# Approximate values from a learned model for materials that may not exist

| formula | functional | Schottky barrier Φn [eV] |
|---|---|---|
| CuPd (110) on baddeleyite-type HfO2 (111) | ML-r²SCAN+rVV10 with HSE06 band edges | 2.16 |